Task: estimate the ML-r2SCAN+rVV10 result for amorphous Hf42Nb41Y14Si3 oxide (remark: a learned potential made the glass).
Answer: Young's modulus 107 GPa

Task: estimate the ML-r2SCAN meta-GGA result for a-Co53Pb27Ti10P10 (remark: a learned potential made the glass; the modulus is about 15% above a fully relaxed glass's).
Answer: Young's modulus 68 GPa

Task: estimate the ML-r2SCAN+rVV10 result for non-crystalline Si0.95Sc0.05O0.488N0.991 (remark: a learned potential made the glass).
Answer: Young's modulus 197 GPa

Task: estimate the ML-r2SCAN+rVV10 result for non-crystalline Si93N7 (at.%, 2.368 g/cm3) (remark: a learned potential made the glass).
Answer: Young's modulus 122 GPa

Q: What does ML-r2SCAN+rVV10 give for amorphous Sn39In19Te42 (remark: a learned potential made the glass)?
A: The Young's modulus is 30.0 GPa.

Q: What does ML-r2SCAN+rVV10 give for non-crystalline Sb30Te67Se3 (remark: a learned potential made the glass)?
A: The Young's modulus is 20.9 GPa.

Task: estimate the ML-r2SCAN+rVV10 result for non-crystalline Ta39Mg35N26 (2.785 g/cm3) (remark: a learned potential made the glass).
Answer: Young's modulus 159 GPa

Task: estimate the ML-r2SCAN+rVV10 result for amorphous Ta89Ge7Nb4 oxide (remark: a learned potential made the glass).
Answer: Young's modulus 90 GPa

Q: What does ML-r2SCAN+rVV10 give for amorphous Lu59Te41 oxide (remark: a learned potential made the glass)?
A: The Young's modulus is 72 GPa.

Q: What does ML-r2SCAN+rVV10 give for non-crystalline Ga28Sb9Te59Se4 (remark: a learned potential made the glass)?
A: The Young's modulus is 25.2 GPa.

Task: estimate the ML-r2SCAN+rVV10 result for non-crystalline (BaO)0.438(TiO2)0.326(Nb2O5)0.124(CaO)0.112 (remark: a learned potential made the glass).
Answer: Young's modulus 58 GPa

Task: estimate the ML-r2SCAN+rVV10 result for non-crystalline Sb76Te24 (remark: a learned potential made the glass).
Answer: Young's modulus 27.7 GPa

Q: What does ML-r2SCAN+rVV10 give for non-crystalline Zn37Ag16Se41S6 (remark: a learned potential made the glass)?
A: The Young's modulus is 43.0 GPa.

Task: estimate the ML-r2SCAN+rVV10 result for non-crystalline Fe30As32Te11S27 (remark: a learned potential made the glass).
Answer: Young's modulus 45.5 GPa

Task: estimate the ML-r2SCAN+rVV10 result for non-crystalline (Ta2O5)0.403(Al2O3)0.277(BaO)0.319 (remark: a learned potential made the glass).
Answer: Young's modulus 81 GPa

Task: estimate the ML-r2SCAN+rVV10 result for amorphous Ge65Ti35 oxide (remark: a learned potential made the glass).
Answer: Young's modulus 58 GPa

Task: estimate the ML-r2SCAN+rVV10 result for amorphous In71Ga24As5 oxide (remark: a learned potential made the glass).
Answer: Young's modulus 108 GPa

Q: What does ML-r2SCAN+rVV10 give for non-crystalline (Ta2O5)0.403(Al2O3)0.21(SrO)0.387 (remark: a learned potential made the glass)?
A: The Young's modulus is 84 GPa.

Q: What does ML-r2SCAN+rVV10 give for non-crystalline Si21Se28S51 (remark: a learned potential made the glass)?
A: The Young's modulus is 10.8 GPa.

Q: What does ML-r2SCAN+rVV10 give for non-crystalline Zr45Sb42S13 (remark: a learned potential made the glass)?
A: The Young's modulus is 70 GPa.

Q: What does ML-r2SCAN+rVV10 give for non-crystalline Si9Te91 (remark: a learned potential made the glass)?
A: The Young's modulus is 18.3 GPa.

Q: What does ML-r2SCAN+rVV10 give for non-crystalline (Lu2O3)0.525(GeO2)0.361(Nb2O5)0.115 (remark: a learned potential made the glass)?
A: The Young's modulus is 104 GPa.

Q: What does ML-r2SCAN+rVV10 give for amorphous Sn84P8Hf8 oxide (remark: a learned potential made the glass)?
A: The Young's modulus is 119 GPa.

Task: estimate the ML-r2SCAN meta-GGA result for a-Co66Ti34 (remark: a learned potential made the glass; the modulus is about 15% above a fully relaxed glass's).
Answer: Young's modulus 141 GPa

Q: What does ML-r2SCAN+rVV10 give for non-crystalline (SiO2)0.75(La2O3)0.138(Al2O3)0.113 (remark: a learned potential made the glass)?
A: The Young's modulus is 74 GPa.

Task: estimate the ML-r2SCAN+rVV10 result for non-crystalline (ZrO2)0.773(Nb2O5)0.117(La2O3)0.11 (remark: a learned potential made the glass).
Answer: Young's modulus 115 GPa

Q: What does ML-r2SCAN meta-GGA give for a-Hf50Ti30Y20 (at.%) (remark: a learned potential made the glass; the modulus is about 15% above a fully relaxed glass's)?
A: The Young's modulus is 66 GPa.

Task: estimate the ML-r2SCAN+rVV10 result for amorphous Co5Se69S26 (remark: a learned potential made the glass).
Answer: Young's modulus 11.8 GPa

Task: estimate the ML-r2SCAN+rVV10 result for non-crystalline (TeO2)0.75(La2O3)0.219(Al2O3)0.031 (remark: a learned potential made the glass).
Answer: Young's modulus 47.5 GPa

Task: estimate the ML-r2SCAN meta-GGA result for a-Fe60W31Nb9 (remark: a learned potential made the glass; the modulus is about 15% above a fully relaxed glass's).
Answer: Young's modulus 166 GPa

Task: estimate the ML-r2SCAN+rVV10 result for non-crystalline (SiO2)0.37(BaO)0.35(HfO2)0.28 (remark: a learned potential made the glass).
Answer: Young's modulus 65 GPa

Q: What does ML-r2SCAN+rVV10 give for non-crystalline (TiO2)0.925(Sc2O3)0.075 (remark: a learned potential made the glass)?
A: The Young's modulus is 126 GPa.